Approximate values from a learned model for real and hypothetical materials

[ML-r2SCAN] La3Zr4Zn4Ga7Ru2 (C2/m): imaginary part of the interband dielectric function at 0.5 eV = 61